README: all listed values are machine-learned estimates of what the stated method would give and should not be cited as calculations or measurements. Some random noise has been added.

With ML-estimated r2SCAN+rVV10, the film-substrate work of separation (including relaxation, with the impurity remaining on the surface where it is more stable) for a film of NiAl(110) on Ta-ended CuAl2-type Ta2B(001) with a sheet density of 7.5e14 C atoms per cm² at the interface (remark: this method has passed no lab check, and failed one on pairs that react) is about 3.1 J/m2.
The entry for the Ga(010)-on-FeB-type TiSi(001) interface carrying B at 11.0 atoms per nm² (remark: this method has passed no lab check, and failed one on pairs that react) records the ML-estimated r2SCAN+rVV10 work of separation (relaxed, with the impurity staying on whichever surface gives the lower energy) as 1.9 J/m2.
The table lists the ML-estimated r2SCAN+rVV10 film-substrate work of separation (including relaxation, with the impurity remaining on the surface where it is more stable) for an overlayer of Nb(110) on TiN(110) (rock salt structure) with F at a dose of 6.8e14 cm^-2 at the buried interface (remark: this method has passed no lab check, and failed one on pairs that react) as about 1.9 J/m2.
We report the ML-estimated r2SCAN+rVV10 relaxed interfacial work of separation for Bi(0001) bonded to C49-type TiSi2(010) with 1.1e15 atoms/cm² of F in between (remark: this method has passed no lab check, and failed one on pairs that react) as 0.45 J/m2.
The ML-estimated r2SCAN data give the relaxed work of adhesion for a film of Cu(111) on B-ended TaB2(0001) (aluminium diboride structure) with 5.4 H atoms per square nanometre at the interface (remark: not checked against measurements) as 1.7 J/m².
When a film of Pd(001) on W-ended CuAl2-type W2B(001) with 11.4 B atoms per square nanometre at the interface (remark: this method has passed no lab check, and failed one on pairs that react) is treated with ML-estimated r2SCAN+rVV10, the work of separation is 5.00 J/m2.
We consider Sb(0001) deposited over 8.3e14 O atoms per square centimetre on Si-ended FeSi-type CoSi(111) (remark: not checked against measurements), for which the ML-estimated r2SCAN work of adhesion (energy per area to part the interface into relaxed surfaces, leaving the impurity where the energy is lower) is 0.3 J/m².
In this work, the relaxed separation work (lower of the values for leaving the impurity on the film or on the substrate) for the Ir(001)/rutile-type TiO2(100) boundary decorated with an amount of B equivalent to 0.45 ML (remark: not checked against measurements) at the ML-estimated r2SCAN level is about 0.6 J/m².
If you need the relaxed film-substrate work of separation for the TiN(001)/TiO2-ended cubic perovskite-type SrTiO3(001) boundary decorated with F at a coverage of 0.38 ML (remark: this method failed a lab check: a work of adhesion's change between two substrates), ML-estimated r2SCAN+rVV10 gives 1.31 J/m².
The entry for a layer of Ga(010) on a substrate of FeB-type TiSi(001) with 11.9 atoms of B per square nanometre sandwiched between them (remark: this method has passed no lab check, and failed one on pairs that react) records the ML-estimated r2SCAN+rVV10 work of separation (relaxed, with the impurity staying on whichever surface gives the lower energy) as 1.8 J/m².
ML-estimated r2SCAN+rVV10 predicts the work of separation (relaxed, with the impurity staying on whichever surface gives the lower energy) for the interface between In(101) and tungsten carbide-type MoC(10-11) containing P at 1 monolayer coverage (remark: this method has passed no lab check, and failed one on pairs that react) to be 0.66 J/m².
According to ML-estimated r2SCAN+rVV10, the relaxed separation work (lower of the values for leaving the impurity on the film or on the substrate) for B-ended TiB2(0001) (aluminium diboride structure) coated with La(001), with C impurities at 9.5e14 cm⁻² at the boundary (remark: this method has passed no lab check, and failed one on pairs that react) equals 2.3 J/m2.
